Neural-network predictions for materials that may not exist.

[ML-r²SCAN+rVV10] Rb6BP3 in P2_1/m, no. 11: hole mass = 3.4 m_e
[ML-r²SCAN] Sr4Nb2O9 in P-3c1, no. 165: hole mass = 9.2 m_e
[ML-r²SCAN+U] ScU3O10 in P-62c: hole mass = 23.1 m_e
[ML-r²SCAN] Gd3(BO3)2F3 in C2/c, no. 15: hole mass = 7.4 m_e
[ML-r²SCAN+rVV10] CsP4O6F in P6/mmm: hole mass = 1.52 m_e
[ML-r²SCAN+U] TlNiGaF6 in P312: hole mass = 2.10 m_e
[ML-r²SCAN+rVV10] C7H3PF4Pb in P2_1/c, no. 14: hole mass = 2.75 m_e
[ML-r²SCAN+U+rVV10] Fe8I7BrCl40 in C2/c: hole mass = 10.6 m_e
[ML-r²SCAN] Rb2Ca4USi4O16 in P-1, no. 2: hole mass = 9.8 m_e
[ML-r²SCAN+rVV10] RbNpH2Br8 in P-1, no. 2: hole mass = 9.1 m_e
[ML-r²SCAN] BaRa3Am2Np2O12 in P-1, no. 2: hole mass = 4.5 m_e
[ML-r²SCAN] KRaSc2Ag2F17 in P2, no. 3: hole mass = 17.2 m_e